{"compound": "tetragonal KLiSe", "space_group": "P4/nmm", "method": "ML-r²SCAN", "r2SCAN gap without the coupling [eV]": 3.26}